Rough figures, taken from calculations and perturbed at random.

The approximate hybrid DFT (HSE06) data give the binding energy for neutral defects (energy cost of separating the pair) for silicon at the hafnium position adjacent to lanthanum at the hafnium position in o-HfO2 (Pca21) as 1.19 eV.
The approximate DFT (r2SCAN) result for the energy with respect to the main interfacial site when replacing Si in the first atomic layer of silicon of Tl in place of Ge or Si at the interface of Si0.75Ge0.25 on Si(110) (1.19×10¹⁴ per cm²) (remark: the alloy is an ordered stand-in) is about 0.0 eV.
We consider Ga in place of Al or In at the interface of In0.5Al0.5As on InP(001) (0.72×10¹⁴ per cm²), for which the approximate DFT (r2SCAN) segregation energy from bulk InP is about 0.0 eV.
For F migration by the interstitial mechanism in Au (Fm-3m, fcc), the ΔEm for 3D migration at the approximate DFT (r2SCAN) level of theory is 0.54 eV.
For the ΔSBH for electrons of Sn_Si at the a-Ti0.50(Si,Ge)0.50/Si0.5Ge0.5 contact (sample 15, plane 3, site 1, neighbours: 2 Ge, 2 Si), approximate HSE06+SOC yields about -0.04 eV.
If approximate PBE0 is used for Ge on La's site next to N on O's site in hexagonal La2O3 (P-3m1) (remark: the host may rearrange around Ge_La–N_O(-2)), the resulting ε(0/−2) − Ev is about 4.0 eV.
What does approximate hybrid DFT (HSE06) give for the Ec − ε(−1/−3) of Mg on Hf's site next to interstitial Cu in monoclinic HfO2 (P21/c)? about 0.51 eV.
Property: binding energy for (Be_Al–Y_Al)^× formed from Be_Al^× + Y_Al^× (energy cost of separating the pair); system: Be on Al's site next to Y on Al's site in wurtzite AlN (P63mc); approximate DFT (r2SCAN) value: 0.22 eV.
Checked the approximate DFT (r2SCAN) energy with respect to the main interfacial site when replacing Si in the first atomic layer of silicon for P_Ge or P_Si at the Si0.5Ge0.5/Si(111) interface (areal density 1.95 × 10¹⁴ cm⁻²) (remark: the alloy is an ordered stand-in) and got about 0.06 eV.
Note on the β-Al1.5In0.25Ga0.25O3–β-Al0.75Ga1.25O3 heterointerface, (−201) orientation, at the in-plane lattice constant of β-Ga2O3: CBM of β-Al0.75Ga1.25O3 relative to β-Al1.5In0.25Ga0.25O3 with approximate dielectric-dependent hybrid+SOC is about -0.58 eV.
Entry for the LaOCl/MoTe2 vdW heterojunction (remark: this method failed a lab check: barrier for holes): approximate r²SCAN+rVV10 with HSE06 band edges VBM of MoTe2 relative to LaOCl = 2.9 eV.
